{"formula": "1L-BiOBr/Cu(100)", "xc": "ML-r2SCAN+rVV10", "unrelaxed work of separation [J/m²]": 0.50}
{"formula": "1L-WSe₂/TiS₂", "xc": "ML-r2SCAN+rVV10", "unrelaxed work of separation [J/m²]": 0.31}
{"formula": "monolayer MoSSe (S side down) on HfTe2", "xc": "ML-r2SCAN+rVV10", "unrelaxed work of separation [J/m²]": 0.26}
{"formula": "1L-MoSe₂/PdBi₂", "xc": "ML-r2SCAN+rVV10", "unrelaxed work of separation [J/m²]": 0.36}
{"formula": "monolayer PbI2 on ZrSiS", "xc": "ML-r2SCAN+rVV10", "unrelaxed work of separation [J/m²]": 0.23}
{"formula": "1L-HfS₂/Pb(111)", "xc": "ML-r2SCAN+rVV10", "unrelaxed work of separation [J/m²]": 0.48}
{"formula": "1L-HfSe₂/Cu(100)", "xc": "ML-r2SCAN+rVV10", "unrelaxed work of separation [J/m²]": 0.94}
{"formula": "1L-GeSe/AuIn₂(111)", "xc": "ML-r2SCAN+rVV10", "unrelaxed work of separation [J/m²]": 0.65}
{"formula": "1L-WS₂/NiTe₂", "xc": "ML-r2SCAN+rVV10", "unrelaxed work of separation [J/m²]": 0.29}
{"formula": "monolayer α-In2Se3 (octahedral In down) on Cu(100)", "xc": "ML-r2SCAN+rVV10", "unrelaxed work of separation [J/m²]": 1.58}
{"formula": "1L-GeS/VS₂", "xc": "ML-r2SCAN+rVV10", "unrelaxed work of separation [J/m²]": 0.35}
{"formula": "1L-HfS₂/Sb(011̄2)", "xc": "ML-r2SCAN+rVV10", "unrelaxed work of separation [J/m²]": 0.34}
{"formula": "1L-SnS/HfTe₂", "xc": "ML-r2SCAN+rVV10", "unrelaxed work of separation [J/m²]": 0.30}
{"formula": "monolayer HfS2 on Ta2Se", "xc": "ML-r2SCAN+rVV10", "unrelaxed work of separation [J/m²]": 0.38}
{"formula": "1L-WSi₂N₄/ZrN(100)", "xc": "ML-r2SCAN+rVV10", "unrelaxed work of separation [J/m²]": 0.61}
{"formula": "1L-SnO/Al(100)", "xc": "ML-r2SCAN+rVV10", "unrelaxed work of separation [J/m²]": 0.51}